Estimates from a network trained on simulations (not first-principles results):

We ran ML-r²SCAN on amorphous 45.8ZnO–22.2Ga2O3–23.5WO3–8.5In2O3 (mol%) (remark: a learned potential made the glass) and found that its static dielectric constant is 12.8.
We ran ML-r²SCAN on amorphous Ge22As15Te36Se27 (remark: a learned potential made the glass) and found that its static dielectric constant is 15.9.